Predictions of a model fitted to DFT (not simulated directly)

When the SrAl4O7(001) [C2/c]/As2Se3(010) [P21/c] interface is calculated with ML-r2SCAN+rVV10 with HSE06 band edges, the valence band offset ΔEv (positive if lower in the substrate) is -2.08 eV.
We ran ML-r2SCAN+rVV10 with HSE06 band edges on the OsP2(101) [Pnnm]/ZnTe(110) [F-43m] interface and found that its valence band offset ΔEv (positive if lower in the substrate) is 0.29 eV.
When the ErNiSb(110) [F-43m]/BN(110) [F-43m] interface is calculated with ML-r2SCAN+rVV10 with HSE06 band edges (remark: 4f levels left out), the valence band offset ΔEv (positive if lower in the substrate) is 2.86 eV.
When P4/nmm PrOCl(001) on F-43m ErAuSn(100) is calculated with ML-r2SCAN+rVV10 with HSE06 band edges (remark: 4f levels left out), the valence band offset ΔEv (positive if lower in the substrate) is -4.55 eV.
When the MoS2(0001) [P63/mmc]/HfZrO4(110) [P-1] [baddeleyite (110)] interface is calculated with ML-r2SCAN+rVV10 with HSE06 band edges, the valence band offset ΔEv (positive if lower in the substrate) is 1.03 eV.
When Fm-3m K2O(110) on P42/mnm SnO2(100), fit 3 is calculated with ML-r2SCAN+rVV10 with HSE06 band edges, the valence band offset ΔEv (positive if lower in the substrate) is 2.63 eV.
When the PbTe(100) [Fm-3m]/MgH2(110) [P42/mnm] interface is calculated with ML-r2SCAN+rVV10 with HSE06 band edges, the valence band offset ΔEv (positive if lower in the substrate) is 2.52 eV.
When the Ca3V2O8(100) [C2/m]/CuGaSe2(110) [I-42d] interface, coincidence cell 2 is calculated with ML-r2SCAN+rVV10 with HSE06 band edges, the valence band offset ΔEv (positive if lower in the substrate) is -3.38 eV.
When F-43m ZnSe(111)B on P63/mmc AlSe(0001), fit 2 is calculated with ML-r2SCAN+rVV10 with HSE06 band edges, the valence band offset ΔEv (positive if lower in the substrate) is 0.62 eV.
We ran ML-r2SCAN+rVV10 with HSE06 band edges on the ZrO2(100) [P42/nmc]/LaTaO4(100) [P21/c] interface and found that its valence band offset ΔEv (positive if lower in the substrate) is 0.35 eV.
When the NaF(100) [Fm-3m]/AlP(100) [F-43m] interface is calculated with ML-r2SCAN+rVV10 with HSE06 band edges, the valence band offset ΔEv (positive if lower in the substrate) is -5.43 eV.
We ran ML-r2SCAN+rVV10 with HSE06 band edges on the Tm2O2S(01-11) [P-3m1]/BiNbO4(010) [Pnna] interface (remark: 4f levels left out) and found that its valence band offset ΔEv (positive if lower in the substrate) is 0.86 eV.
We ran ML-r2SCAN+rVV10 with HSE06 band edges on the NaMgAs(001) [P4/nmm]/SrO2(001) [I4/mmm] interface and found that its valence band offset ΔEv (positive if lower in the substrate) is 2.54 eV.
We ran ML-r2SCAN+rVV10 with HSE06 band edges on the PbI2(0001) [P63mc] [4H polytype]/AlN(11-20) [P63mc] interface and found that its valence band offset ΔEv (positive if lower in the substrate) is -0.02 eV.
When R-3m CsICl2(11-20) on Ia-3 Sc2O3(100) is calculated with ML-r2SCAN+rVV10 with HSE06 band edges, the valence band offset ΔEv (positive if lower in the substrate) is 0.80 eV.
When the KNbO3(100) [Amm2]/DyCl3(001) [Cmcm] interface is calculated with ML-r2SCAN+rVV10 with HSE06 band edges (remark: 4f levels left out), the valence band offset ΔEv (positive if lower in the substrate) is 2.16 eV.
When the C(111) [Fd-3m]/CsAu(100) [Pm-3m] interface is calculated with ML-r2SCAN+rVV10 with HSE06 band edges, the valence band offset ΔEv (positive if lower in the substrate) is -0.90 eV.
We ran ML-r2SCAN+rVV10 with HSE06 band edges on the TlInTe2(211) [I4/mcm]/BaAu2O4(101) [I41/a] interface and found that its valence band offset ΔEv (positive if lower in the substrate) is 1.48 eV.
We ran ML-r2SCAN+rVV10 with HSE06 band edges on Pnma PbBr2(001) on Fm-3m Na2Se(111) and found that its valence band offset ΔEv (positive if lower in the substrate) is -1.24 eV.
We ran ML-r2SCAN+rVV10 with HSE06 band edges on the SiO2(10-10) [P3221]/Zn2SnO4(100) [Imma] [spinel (110)] interface and found that its valence band offset ΔEv (positive if lower in the substrate) is -1.52 eV.
When P-4m2 InGaSb2(001) [zincblende (100)] on Pnma GeS(100) is calculated with ML-r2SCAN+rVV10 with HSE06 band edges, the valence band offset ΔEv (positive if lower in the substrate) is 0.99 eV.
When the RuS2(100) [Pa-3]/CsPbF3(110) [Pm-3m] interface is calculated with ML-r2SCAN+rVV10 with HSE06 band edges, the valence band offset ΔEv (positive if lower in the substrate) is -0.17 eV.
When the CaP(10-10) [P-62m]/CsI(010) [Cmcm] interface is calculated with ML-r2SCAN+rVV10 with HSE06 band edges, the valence band offset ΔEv (positive if lower in the substrate) is 3.32 eV.
We ran ML-r2SCAN+rVV10 with HSE06 band edges on F-43m ScNiBi(110) on C2/c LuNbO4(010) and found that its valence band offset ΔEv (positive if lower in the substrate) is 4.67 eV.
When the MgTe2O5(001) [Pbcn]/Gd2O3(110) [Ia-3] interface is calculated with ML-r2SCAN+rVV10 with HSE06 band edges (remark: 4f levels left out), the valence band offset ΔEv (positive if lower in the substrate) is 1.53 eV.
We ran ML-r2SCAN+rVV10 with HSE06 band edges on the ZrCoBi(110) [F-43m]/WSe2(0001) [P63/mmc] interface and found that its valence band offset ΔEv (positive if lower in the substrate) is 0.45 eV.
We ran ML-r2SCAN+rVV10 with HSE06 band edges on the PrOBr(001) [P4/nmm]/ErNiSb(110) [F-43m] interface (remark: 4f levels left out) and found that its valence band offset ΔEv (positive if lower in the substrate) is -4.17 eV.
When the GeO2(101) [P42/mnm]/NaCl(100) [Fm-3m] interface is calculated with ML-r2SCAN+rVV10 with HSE06 band edges, the valence band offset ΔEv (positive if lower in the substrate) is -0.03 eV.
When the CaMoO4(001) [I41/a]/MoS2(0001) [R3m] interface is calculated with ML-r2SCAN+rVV10 with HSE06 band edges, the valence band offset ΔEv (positive if lower in the substrate) is -2.79 eV.
When the GeAsSe(001) [Pnna]/Ca3VN3(100) [Cmcm] interface is calculated with ML-r2SCAN+rVV10 with HSE06 band edges, the valence band offset ΔEv (positive if lower in the substrate) is -1.11 eV.
We ran ML-r2SCAN+rVV10 with HSE06 band edges on the SnSe2(0001) [P-3m1]/SrS(100) [Fm-3m] interface and found that its valence band offset ΔEv (positive if lower in the substrate) is -0.56 eV.
We ran ML-r2SCAN+rVV10 with HSE06 band edges on the HfSe3(101) [P21/m]/Sr4P2O(001) [I4/mmm] interface and found that its valence band offset ΔEv (positive if lower in the substrate) is 0.08 eV.